orthorhombic ZnLa2SrS5 (space group Pnma)
functional: ML-r2SCAN meta-GGA
average linear thermal expansivity at room temperature: 14 10⁻⁶/K

Ca2LaZn (space group P4mm)
functional: ML-r2SCAN meta-GGA
average linear thermal expansivity at room temperature: 16 10⁻⁶/K